Estimated by a model fitted to DFT

Pm-3m NiAl(111) on Pnma SrY2O4(100) | ML-predicted r2SCAN+rVV10 (remark: this method failed a lab check: work of separation) | work of separation 1.19 J/m²
Pca21 ZrO2(110) on Pnma AlO2H(100) | ML-predicted r2SCAN+rVV10 | work of separation 1.52 J/m²
P63/m Ti3Se4(10-10) on Pm-3m BaSnO3(110) | ML-predicted r2SCAN+rVV10 (remark: this method failed a lab check: work of separation) | work of separation 1.98 J/m²
P4/nmm LaSF(001) on R-3c Al2O3(0001) | ML-predicted r2SCAN+rVV10 | work of separation 1.11 J/m²
tungsten carbide (10-10)/MgMoN2(0001) | ML-predicted r2SCAN+rVV10 (remark: this method failed a lab check: work of separation) | work of separation 2.62 J/m²
potassium(110) coating on matlockite-type bismuth oxychloride (001) | ML-predicted r2SCAN+rVV10 (remark: this method failed a lab check: a work of adhesion's change between two substrates) | work of separation 0.72 J/m²
TmTl(111)/PdCu3(110) | ML-predicted r2SCAN+rVV10 | work of separation 3.1 J/m²
P63/mmc C(0001) on I4/mmm Mn2Au(001) | ML-predicted r2SCAN+rVV10 | work of separation 0.63 J/m²
Ti5Te4(100)/thallium iodide (010) | ML-predicted r2SCAN+rVV10 (remark: this method failed a lab check: work of separation) | work of separation 0.25 J/m²
Pbcn FeAl3Si2(001) on F-43m TiNiSn(110) | ML-predicted r2SCAN+rVV10 (remark: this method failed a lab check: work of separation) | work of separation 2.9 J/m²
zirconium disilicide (010)/calcium titanate (010) | ML-predicted r2SCAN+rVV10 (remark: this method failed a lab check: work of separation) | work of separation 3.02 J/m²
titanium trialuminide (001)/sodium bromide (100) | ML-predicted r2SCAN+rVV10 (remark: this method failed a lab check: work of separation) | work of separation 0.43 J/m²